According to ML-r2SCAN+D3, Ge0.37As0.07Te0.41Se0.15 glass (remark: a learned potential made the glass) has a predicted bandgap without tail states of 1.04 eV.
At the ML-r2SCAN+D3 level, As0.33Se0.67 glass (remark: a learned potential made the glass) shows a predicted bandgap without tail states of 1.66 eV.